Surrogate-model predictions

crystal  case  functional  binding energy (positive if they attract) (Mn_Al(-1) + Zr_Al(0) → Mn_Al–Zr_Al(-1)) [eV]
wurtzite AlN  Mn-Zr pair (Mn_Al–Zr_Al)  ML-HSE06  0.49